Surrogate-model predictions

## Ca(001) on CaSnO3(001) (orthorhombic perovskite structure)
ML-r²SCAN+rVV10 results
remark: this method failed a lab check: a work of adhesion's change between two substrates
work of interfacial separation per unit area: 3.1 J/m2